ML estimates.

| Crystal | Symmetry | System | Functional | CO adsorption energy (BEEF-vdW) [eV] |
|---|---|---|---|---|
| Fe4 Mn1 Zr1 | No. 216 | (111) facet | ML-BEEF-vdW, on RPBE's structures | -1.96 |